Estimated by a model fitted to DFT

| Crystal | Functional | Remark | Result |
|---|---|---|---|
| Mo(110) on Mo-ended MoB2(0001) (rhombohedral MoB2 structure) | estimated r2SCAN+rVV10 | this method has passed no lab check, and failed one on pairs that react | reversible work per unit area to separate the interface into two free surfaces 5.29 J/m^2 |
| Na(110) on top of rutile-type MgF$_2$(101) | estimated r2SCAN+rVV10 | this method failed a lab check: a work of adhesion's change between two substrates | reversible work per unit area to separate the interface into two free surfaces 0.41 J/m^2 |
| LaPt$_2$(111)/ErMg(111) | estimated r2SCAN+rVV10 | - | work per unit area to separate the interface into two free surfaces 3.13 J/m^2 |
| P6222 NbGe2(0001) on P6/mmm TiB2(10-12) | estimated r2SCAN+rVV10 | - | work per unit area to separate the interface into two free surfaces 3.4 J/m^2 |
| PtTe$_2$(0001)/fcc Co(110) | estimated r2SCAN+rVV10 | - | work per unit area to separate the interface into two free surfaces 2.01 J/m^2 |
| Rh$_2$P(111)/In(101) | estimated r2SCAN+rVV10 | - | work per unit area to separate the interface into two free surfaces 2.18 J/m^2 |
| Nb(100)/Pt$_2$Ge$_3$(201) | estimated r2SCAN+rVV10 | - | work per unit area to separate the interface into two free surfaces 4.21 J/m^2 |
| VH$_2$(110)/Cu(100) | estimated r2SCAN+rVV10 | - | work per unit area to separate the interface into two free surfaces 2.52 J/m^2 |